* Pb (111) on orthorhombic perovskite-structured LaScO3 (001): ML-r²SCAN+rVV10 with HSE06 band edges n-type Schottky barrier 2.47 eV